Neural-network predictions.

ML-r2SCAN meta-GGA predicts that AuIn₆W (space group P4/mmm, No. 123) has a R(650 nm) of 62.9 %.
ML-r2SCAN+rVV10 gives YTe (space group Fm-3m) a R(650 nm) of 52.5 %.